Surrogate-model predictions

crystal	method	remark	work of separation [J/m²]
P21/m HfTe3(001) on P4/mmm TaRu(111)	estimated r2SCAN+rVV10	-	1.88
Pm-3n V3Si(110) on Pm-3m ScRh3(111)	estimated r2SCAN+rVV10	-	4.94
ScSe(100) [Fm3̄m] on top of YCu₅(101̄0) [P6/mmm]	estimated r2SCAN+rVV10	-	1.46
NbC(100) [Fm3̄m] on top of YB₄(001) [P4/mbm]	estimated r2SCAN+rVV10	-	2.3
NiSi(001) [Pnma] on top of V₂AlC(0001) [P6₃/mmc]	estimated r2SCAN+rVV10	-	4.37
Ta₂Ni(110) [I4/mcm] on top of Ti₂AlN(0001) [P6₃/mmc]	estimated r2SCAN+rVV10	-	4.95
MgAu(111) [Pm3̄m] on top of ZnS(110) [F4̄3m]	estimated r2SCAN+rVV10	this method failed a lab check: work of separation	0.87
TiSi₂(001) [Fddd] on top of MgO₂H₂(0001) [P3̄m1]	estimated r2SCAN+rVV10	this method failed a lab check: work of separation	0.44
NiAs(101̄1) [P6₃/mmc] on top of Ni(100) [Fm3̄m]	estimated r2SCAN+rVV10	-	3.59
WC(112̄0) [P6̄m2] on top of AlGa₃N₄(010) [Cm] [wurtzite (11-20)]	estimated r2SCAN+rVV10	this method failed a lab check: work of separation	2.91
BeF₂(101̄1) [P3₁21] on top of AlP(110) [F4̄3m]	estimated r2SCAN+rVV10	-	0.82
Au(111) [Fm3̄m] on top of Ba₃SnO(111) [Pm3̄m]	estimated r2SCAN+rVV10	-	2.08
V₃B₄(110) [Immm] on top of SrSn(010) [Cmcm]	estimated r2SCAN+rVV10	-	1.52
NbP(101) [I4₁md] on top of TaN(100) [Fm3̄m]	estimated r2SCAN+rVV10	-	2.68
Zr₃AlN(010) [Cmcm] on top of InGaO₃(0001) [P6₃/mmc]	estimated r2SCAN+rVV10	this method failed a lab check: work of separation	3.92
CuAl(112̄) [C2/m] on top of Nb₂Se₃(101̄) [P2₁/m]	estimated r2SCAN+rVV10	-	1.01